Mg₀.₉₃Zn₁.₉₆₁₃Co₀.₀₆₀₇Ga₀.₀₄₈O₃ -> ML-estimated E_g: 3.75 eV
cubic Na₂GeCl₆ (Fm-3m, no. 225)'s room-temperature ML-estimated band gap is 4.61 eV.
Yes — the room-temperature ML-estimated longitudinal sound velocity of cubic Sb₀.₉₂₁In₀.₁₃Ga₀.₈₇As₀.₀₇₉ (F-43m, no. 216) is 4.40 km/s.
Sample: Cr₃SBi₂Se. Known ML-estimated hardness: 1.2 GPa.
The room-temperature ML-estimated band-gap energy of TbGa₃Te₆ comes to 0.55 eV.
For comparison, Eu4Ge3S5.7Se0.3O6 has an ML-estimated band-gap energy of 3.73 electron volts.
In the case of RuZr₂, the room-temperature ML-estimated melting temperature is 1628 K.
Here, H₂I has an ML-estimated formation enthalpy of 0.10 eV atom⁻¹.
Ho₂CaS₄ has a room-temperature ML-estimated band gap of 3.4 electron volts.
cubic V₀.₁₃Nb₀.₈₇ (space group Im-3m, no. 229), ML-estimated Debye θ: 280 K (RT)
We note that PdCeSi has an ML-estimated θ_D of 220 kelvin.
IIRC the ML-estimated energy gap of Hf₂Gd₂Se₂O₅ is around 3.12 eV.